ML-r²SCAN+rVV10 predicts that a NaHoS2(10-14) (R-3m)/WS2(0001) (P63/mmc) junction (remark: this method failed a lab check) has a work per unit area to separate the interface into two free surfaces of 0.3 J m-2.
ML-r²SCAN+rVV10 gives a CdZnTe2(100) (P-4m2) [zincblende (110)]/SnF3(100) (Fm-3m) junction (remark: this method failed a lab check) a work per unit area to separate the interface into two free surfaces of 0.3 J m-2.
ML-r²SCAN+rVV10 predicts that a RbLuS2(10-11) (R-3m)/TiO2(100) (P42/mnm) junction, lattice match 2 (remark: this method failed a lab check) has a work per unit area to separate the interface into two free surfaces of 0.6 J m-2.
ML-r²SCAN+rVV10 gives P63/mcm Y5Si3(0001) on P42/nmc ZrO2(100) (remark: this method failed a lab check) a work per unit area to separate the interface into two free surfaces of 2.0 J m-2.